# Output of a DFT surrogate for known or invented materials (not first-principles results)

ML-r2SCAN run on RuTeSe (space group Pca21) finished: energy spacing of the two uppermost valence bands = 0.01 eV
ML-r2SCAN run on YCrGa2 (space group Fm-3m) finished: magnitude of the spin polarisation P at the Fermi energy = 27 %